Values estimated by a neural network for real and hypothetical materials (not simulated directly).

Q: What does ML-r²SCAN+U give for Sm$_4$Fe$_3$CoO$_{12}$ in Pnn2, no. 34?
A: The high-frequency dielectric constant ε$_∞$ is 5.60.

Task: estimate the ML-PBEsol+U result for Li6O2(O2) in P3m1.
Answer: high-frequency dielectric constant ε$_∞$ 3.03

Q: What does ML-r²SCAN give for Ga2Sb2C4N2H16S7 in C2/c?
A: The electronic dielectric permittivity ε$_{el}$ (r2SCAN meta-GGA) is 4.10.

Q: What does ML-r²SCAN give for BaZn$_2$O$_3$ in Immm, no. 71?
A: The electronic dielectric permittivity ε$_{el}$ (r2SCAN meta-GGA) is 4.41.

Task: estimate the ML-r²SCAN result for KBeBO$_3$ in P2$_1$3, no. 198.
Answer: electronic dielectric permittivity ε$_{el}$ (r2SCAN meta-GGA) 2.42

Q: What does ML-r²SCAN+U and HSE06 give for MnCr2CdO6 in C2/c?
A: The high-frequency dielectric constant ε$_∞$ is 4.84.

Q: What does ML-r²SCAN give for Ag2In2SiS6 in Cc?
A: The electronic dielectric permittivity ε$_{el}$ (r2SCAN meta-GGA) is 5.91.

Task: estimate the ML-r²SCAN and r²SCAN+rVV10 result for CaMg2Sb2 in Cm.
Answer: high-frequency dielectric constant ε$_∞$ 9.2

Q: What does ML-r²SCAN and r²SCAN+rVV10 give for BaSi$_3$Ag$_2$SeS$_7$ in P$\bar{1}$, no. 2?
A: The high-frequency dielectric constant ε$_∞$ is 5.18.

Task: estimate the ML-r²SCAN and r²SCAN+rVV10 result for PbC$_{10}$N$_2$H$_8$F$_2$ in C2/m, no. 12.
Answer: high-frequency dielectric constant ε$_∞$ 3.17

Q: What does ML-HSE give for Ba$_4$FeSbSe$_8$O in P1, no. 1?
A: The high-frequency dielectric constant ε$_∞$ is 6.42.

Task: estimate the ML-HSE06, on the structure from r²SCAN+U result for AmV$_2$O$_6$ in Cm, no. 8.
Answer: electronic contribution to the relative permittivity at the HSE06 level 5.78

Q: What does ML-r²SCAN give for LiIn$_5$S$_8$ in F$\bar{4}$3m, no. 216?
A: The electronic dielectric permittivity ε$_{el}$ (r2SCAN meta-GGA) is 6.36.

Task: estimate the ML-r²SCAN result for PdWO4 in C2/c.
Answer: high-frequency dielectric constant ε$_∞$ 4.84

Task: estimate the ML-r²SCAN result for ordered Ga$_{0.75}$Al$_{0.25}$Sb in I$\bar{4}$2m, no. 121.
Answer: high-frequency dielectric constant ε$_∞$ 13.5

Task: estimate the ML-r²SCAN result for Au3PSe4 in Pmn21.
Answer: electronic dielectric permittivity ε$_{el}$ (r2SCAN meta-GGA) 11.1